Sc2Se3 (Fddd), Mg incorporated on the Sc sublattice by an ML model of the study of a defect (r2SCAN, against HSE06's band edges) (remark: further charges may be stable) → defect's formation energy in mid-gap, under the growth that favours it 0.22 eV
C3H5AgOS2 (P21/c), Y on C's site by an ML model of the study of a defect (r2SCAN, against HSE06's band edges, with one trapped carrier's self-interaction removed) (remark: further charges may be stable) → defect's formation energy in mid-gap, under the growth that favours it 4.24 eV
TiS3 (P2_1/m), B interstitial by an ML model of the study of a defect (r2SCAN+rVV10, against HSE06's band edges) (remark: further charges may be stable) → defect's formation energy in mid-gap, under the growth that favours it 2.02 eV
CsNb(PO4)2 (P-3), O vacancy, in the growth that favours it most by ML-r2SCAN with HSE06 band edges (remark: further charges may be stable) → formation energy with Fermi level in mid gap 0.28 eV
Sr3Al2P4 (C2/c), Ti on Al's site, in the growth that favours it most by ML-r2SCAN with HSE06 band edges (remark: further charges may be stable) → formation energy with Fermi level in mid gap 0.78 eV
ordered In0.75Ga0.25Sb (P-43m), H interstitial by an ML model of the study of a defect (r2SCAN+rVV10, against HSE06's band edges) (remark: further charges may be stable) → defect's formation energy in mid-gap, under the growth that favours it 1.73 eV
Mg3FeInN4 (P-42m), N-site vacancy by an ML model of the study of a defect (r2SCAN, against HSE06's band edges) (remark: further charges may be stable) → defect's formation energy in mid-gap, under the growth that favours it 1.21 eV
MgCa3S4 (P-43m), Ca-site vacancy, in the growth that favours it most by ML-r2SCAN with HSE06 band edges (remark: further charges may be stable) → formation energy with Fermi level in mid gap 2.08 eV